Estimates, from a fitted model

For each compound: ML-estimated band-gap energy [electron volts]; ML-estimated formation enthalpy [eV atom⁻¹]; ML-estimated bulk modulus [GPa]
Br6Rb2Re 2.01, -1.23, 15
CaZn1.8Mg0.2P2 1.69, -0.84, 69
BaCuAs2O7 2.93, -1.82, 54
GeIn2Sb2(AsO4)6 3.78, -1.55, 53
In0.6Ga0.4P 1.84, -0.42, 76
Cu4Br3N2 2.16, -0.06, 32
La(InTe2)3 0.69, -0.76, 33
In0.06Cr1.94O3 3.18, -2.34, 230
Ba2SmScS5 2.44, -2.37, 57
Na3BiSe3 1.51, -0.93, 24
BaSeF 2.10, -2.90, 43
Rb3Ga3Ge7Se20 2.28, -0.67, 24
LiErSe2 2.83, -1.91, 45
MnS0.12I1.88 3.69, -0.76, 18
Mg0.3Zn0.7S (F-43m, #216) 4.02, -1.23, 70
GaAs0.9Bi0.1 0.82, -0.36, 73
Ti2Lu2S7 0.80, -1.80, 66
Cr1.9Ga0.1S3O12 3.41, -1.75, 55
Y0.27La0.73ScS3 (Pnma, #62) 2.05, -2.32, 79
Ni5Ge4H2O14 3.48, -1.61, 150
NaTiAsO5 (Pna21, #33) 3.31, -2.34, 80
Sr2Ca0.9Pb0.1WO6 (P21/c, #14) 3.35, -2.98, 130
RbLu7O11 5.42, -3.72, 140
Bi1.99Ca0.01Se3 (R-3m, #166) 0.29, -0.30, 41
Be0.07Zn0.93O 3.44, -1.88, 140
BiIn2AlS6 1.78, -0.76, 39
Rb0.4K1.6As3 0.91, -0.48, 19
AgIn0.85Ga0.15SnSe4 1.29, -0.46, 31
Li2Al2GeS6 3.83, -1.18, 34
Al0.08Fe1.92GeO5 2.49, -1.82, 160
Cd3AsSe4Br 2.18, -0.55, 31
SiTe3Tl2 0.85, -0.27, 20